Estimates for ideal, clean interfaces

ML-estimated r2SCAN+rVV10 predicts that the trigonal NiTe2(0001)/trigonal Tm2O2S(0001) interface (remark: this method failed a lab check: work of separation) has an ideal work of separation of 0.6 J/m². ML-estimated r2SCAN+rVV10 gives Fm-3m ScSe(100) on I4/mcm Cr5B3(001) an ideal work of separation of 2.8 J/m². ML-estimated r2SCAN+rVV10 predicts that Cr(110) on a BN(0001) (layered boron nitride structure) substrate (remark: this method failed its lab check) has an ideal work of separation of 1.3 J/m². ML-estimated r2SCAN+rVV10 predicts that the cubic Pb(100)/cubic Na2Se(110) interface (remark: this method failed a lab check: work of separation) has an ideal work of separation of 0.4 J/m². ML-estimated r2SCAN+rVV10 gives P6/mmm YbSi2(11-20) on P-3m1 MgO2H2(0001) (remark: this method failed a lab check: work of separation) an ideal work of separation of 0.6 J/m². ML-estimated r2SCAN+rVV10 gives Pb(001) on Ni2B(112) (CuAl2 structure) (remark: this method has passed no lab check, and failed one on pairs that react) an ideal work of separation of 2.2 J/m². ML-estimated r2SCAN+rVV10 predicts that the cubic Ta(100)/cubic FeNi3(100) interface has an ideal work of separation of 4.7 J/m². ML-estimated r2SCAN+rVV10 predicts that the cubic Pt(111)/trigonal HfSe2(0001) interface (remark: this method failed a lab check: work of separation) has an ideal work of separation of 1 J/m². ML-estimated r2SCAN+rVV10 predicts that Al3Sc(111) on an OsB2(110) (ruthenium diboride type) substrate (remark: this method has passed no lab check, and failed one on pairs that react) has an ideal work of separation of 3.3 J/m². ML-estimated r2SCAN+rVV10 gives I-42m V3S(110) on F-43m ThNiSn(100) (remark: this method failed a lab check: work of separation) an ideal work of separation of 2.2 J/m². ML-estimated r2SCAN+rVV10 predicts that the cubic CoGa(110)/trigonal CaZn2As2(0001) interface (remark: this method failed a lab check: work of separation) has an ideal work of separation of 1.4 J/m². ML-estimated r2SCAN+rVV10 gives the cubic FeNi3(110)/orthorhombic Si2CN4(100) interface (remark: this method failed a lab check: work of separation) an ideal work of separation of 1.9 J/m². ML-estimated r2SCAN+rVV10 predicts that the cubic FeNi3(110)/tetragonal ZrO2(100) interface (remark: this method failed a lab check: work of separation) has an ideal work of separation of 2.5 J/m². ML-estimated r2SCAN+rVV10 gives Al(111) on a MoB(112) (α-MoB type) substrate (remark: this method has passed no lab check, and failed one on pairs that react) an ideal work of separation of 3.1 J/m². ML-estimated r2SCAN+rVV10 predicts that the hexagonal Co(10-11)/hexagonal NiSb(0001) interface has an ideal work of separation of 3.4 J/m². ML-estimated r2SCAN+rVV10 predicts that R-3 ZnSnF6(01-12) on P63mc GaN(10-10) has an ideal work of separation of 0.8 J/m². ML-estimated r2SCAN+rVV10 gives the cubic LaS(100)/hexagonal MoP(10-11) interface an ideal work of separation of 2.4 J/m². ML-estimated r2SCAN+rVV10 gives the hexagonal Tm(10-11)/hexagonal Hf(0001) interface an ideal work of separation of 2.9 J/m². ML-estimated r2SCAN+rVV10 gives the cubic Yb(100)/cubic ZrMo2(111) interface an ideal work of separation of 2.5 J/m². ML-estimated r2SCAN+rVV10 gives the cubic Cu(111)/rhombohedral KPrS2(0001) interface (remark: this method failed a lab check: work of separation) an ideal work of separation of 0.4 J/m². ML-estimated r2SCAN+rVV10 gives the tetragonal InGaAs2(001) [zincblende (100)]/cubic CdS(100) interface an ideal work of separation of 1.7 J/m². ML-estimated r2SCAN+rVV10 gives the cubic Rb2Se(110)/cubic SiGe(110) interface an ideal work of separation of 0.8 J/m². ML-estimated r2SCAN+rVV10 predicts that the hexagonal WB2(0001)/orthorhombic TlF(100) interface (remark: this method failed a lab check: work of separation) has an ideal work of separation of 0.9 J/m². ML-estimated r2SCAN+rVV10 gives the cubic VIr3(111)/hexagonal TaSi2(0001) interface an ideal work of separation of 5.5 J/m².